Estimated by a model fitted to DFT

{"compound": "rutile titania", "system": "V(O)-mediated As(O) diffusion, -1 charge state", "method": "estimated HSE", "migration barrier [eV]": 2.65}
{"compound": "wurtzite beryllia", "system": "V(Be)-mediated Sr(Be) diffusion, -2 charge state", "method": "ML-predicted r²SCAN", "migration barrier [eV]": 2.88}
{"compound": "HfZrO4", "space_group": "Pc", "system": "Fe migration by the interstitial mechanism, ordered ferroelectric, charge +3", "method": "ML-HSE", "migration barrier [eV]": 2.56}
{"compound": "α-quartz silicon dioxide", "system": "palladium hopping between interstitial positions, +2 charge state", "method": "surrogate r²SCAN", "migration barrier [eV]": 0.53}
{"compound": "germanium", "system": "tellurium hopping between interstitial positions, +2 charge state", "method": "ML-predicted r²SCAN", "migration barrier [eV]": 1.59}
{"compound": "BAs", "space_group": "F-43m", "system": "Mo migration by the interstitial mechanism, zinc-blende, charge 0", "method": "surrogate HSE", "migration barrier [eV]": 2.79}
{"compound": "HfO2", "space_group": "P21/c", "system": "P migration by the interstitial mechanism, monoclinic, charge +3", "method": "estimated r²SCAN", "migration barrier [eV]": 2.75}
{"compound": "SiC", "space_group": "F-43m", "system": "Na migration by the vacancy mechanism, 3C, on C's site, paired with a vacancy of C, charge +1", "method": "ML-r²SCAN", "migration barrier [eV]": 4.47}
{"compound": "zinc(II) selenide", "system": "carbon hopping between interstitial positions, neutral", "method": "ML-r²SCAN", "migration barrier [eV]": 0.97}
{"compound": "zircon-type ZrSiO4", "system": "aluminum hopping between interstitial positions, +1 charge state", "method": "estimated HSE", "migration barrier [eV]": 0.54}
{"compound": "bixbyite yttrium(III) oxide", "system": "nitrogen hopping between interstitial positions, -1 charge state", "method": "surrogate HSE", "migration barrier [eV]": 1.72}
{"compound": "gold", "system": "vacancy-mediated vanadium diffusion on the gold sublattice", "method": "ML-estimated r²SCAN", "migration barrier [eV]": 0.58}
{"compound": "Si", "space_group": "Fd-3m", "system": "Cd migration by the vacancy mechanism, diamond-cubic, on Si's site, paired with a vacancy of Si, charge -2", "method": "ML-predicted r²SCAN", "migration barrier [eV]": 1.82}
{"compound": "CdTe", "space_group": "F-43m", "system": "Cr migration by the interstitial mechanism, zinc-blende, charge +1", "method": "ML-estimated HSE", "migration barrier [eV]": 0.49}
{"compound": "Si2N2O", "space_group": "Cmc21", "system": "Mo migration by the interstitial mechanism, orthorhombic, charge 0", "method": "estimated r²SCAN", "migration barrier [eV]": 0.8}
{"compound": "HfSiO4", "space_group": "I41/amd", "system": "Nb migration by the interstitial mechanism, zircon-type, charge +2", "method": "estimated r²SCAN", "migration barrier [eV]": 1.09}
{"compound": "ordered zinc blende InGaAs2", "system": "tungsten hopping between interstitial positions, +3 charge state", "method": "ML-predicted r²SCAN", "migration barrier [eV]": 1.3}
{"compound": "rutile germanium oxide", "system": "aluminum hopping between interstitial positions, +1 charge state", "method": "ML-estimated HSE", "migration barrier [eV]": 1.25}
{"compound": "hexagonal lanthanum(III) oxide", "system": "V(La)-mediated Re(La) diffusion, -3 charge state", "method": "ML-r²SCAN", "migration barrier [eV]": 2.05}
{"compound": "gallium(III) nitride", "system": "V(Ga)-mediated Re(Ga) diffusion, +1 charge state", "method": "surrogate HSE", "migration barrier [eV]": 2.93}
{"compound": "fluorite-type calcium difluoride", "system": "bromine hopping between interstitial positions, +1 charge state", "method": "surrogate HSE", "migration barrier [eV]": 1.25}
{"compound": "aluminium nitride", "system": "ruthenium hopping between interstitial positions, +4 charge state", "method": "estimated r²SCAN", "migration barrier [eV]": 2.52}
{"compound": "rhombohedral lithium metatantalate", "system": "tungsten hopping between interstitial positions, +4 charge state", "method": "surrogate HSE", "migration barrier [eV]": 3.3}
{"compound": "zinc(II) oxide", "system": "gold hopping between interstitial positions, -1 charge state", "method": "surrogate HSE", "migration barrier [eV]": 1.07}
{"compound": "ZnS", "space_group": "F-43m", "system": "As migration by the interstitial mechanism, zinc-blende, charge 0", "method": "ML-predicted HSE", "migration barrier [eV]": 0.72}
{"compound": "indium(III) phosphide", "system": "V(In)-mediated Mn(In) diffusion, -1 charge state", "method": "ML-predicted HSE", "migration barrier [eV]": 1.94}
{"compound": "Sc2O3", "space_group": "Ia-3", "system": "F migration by the vacancy mechanism, bixbyite, on O's site, paired with a vacancy of O, charge +1", "method": "ML-r²SCAN", "migration barrier [eV]": 2.22}
{"compound": "garnet Y3Al5O12", "system": "V(O)-mediated As(O) diffusion, +1 charge state", "method": "ML-estimated r²SCAN", "migration barrier [eV]": 2.08}
{"compound": "diamond-cubic carbon", "system": "tungsten hopping between interstitial positions, +2 charge state", "method": "estimated HSE", "migration barrier [eV]": 3.21}
{"compound": "molybdenum", "system": "V(Mo)-mediated S(Mo) diffusion", "method": "surrogate r²SCAN", "migration barrier [eV]": 1.42}
{"compound": "orthorhombic nickel monosilicide", "system": "V(Ni)-mediated C(Ni) diffusion", "method": "ML-r²SCAN", "migration barrier [eV]": 2.19}
{"compound": "Al2O3", "space_group": "R-3c", "system": "Ag migration by the vacancy mechanism, corundum, on Al's site, paired with a vacancy of Al, charge -5", "method": "ML-estimated r²SCAN", "migration barrier [eV]": 2.34}